formula, functional, remark, n-type Schottky barrier [eV]
cubic Co2MnSi(110)/cubic TbNiSb(110) interface, ML-r²SCAN+rVV10 with HSE06 band edges, this method failed a lab check; 4f levels left out, 0.07
TaN(10-10) (P-62m)/rhombohedral BaTiF6(11-20) interface, ML-r²SCAN+rVV10 with HSE06 band edges, this method failed a lab check, 0.46